Estimates, from a fitted model

For each compound: ML-estimated fundamental band gap [eV]; ML-estimated thermal conductivity [W/(m K)]
NdNO2F2 = 3.85 1.57
EuAu₃S₄ = 1.22 1.25
Ba₂HoTa₀.₀₂Sb₀.₉₈O₆ = 4.31 3.61
Bi₀.₁Dy₀.₉VO₄ = 3.37 5.8
RbLa₀.₉₂Ga₀.₀₈S₂ = 3.61 1.45
SnP₂Se₃O₃ = 2.64 1.57
Rb2ZrAgS4 = 2.47 0.73
Yb(TeCl₂)₂ = 1.80 0.85
Pb₀.₅Sr₀.₅Se = 1.47 1.04
Ba2Mn4F2O9 = 1.78 2.52
Tl₂In₂Cl₆ = 3.11 0.53
PrZn₂.₈₈Cd₀.₁₂As₃ = 0.38 1.94
Al₁.₂Sb₀.₈O₀.₀₀₃ = 0.91 12.0
Nd₂ZrHgS₆ = 1.53 0.96
AgAl0.98Ga0.02Te2 (I-42d) = 2.19 1.17
Cs₅P₅Te₁₂ = 1.35 0.69